Neural-network predictions for real and hypothetical materials (not calculations)

When MnCu3Rh2 (space group P4mm) is calculated with ML-r2SCAN meta-GGA, the vF,rms is 3.36 ×10⁵ m/s.